A fitted model's guesses (not first-principles results)

When the a-SiO2/a-HfO2 interface with Sn–Nb oxide interlayer (cation ratio 75:25) is calculated with ML-DFT-r2SCAN (remark: a learned potential made the glass; this method failed a lab check; the HfO2 is largely crystalline), the threshold shift is -0.092 V.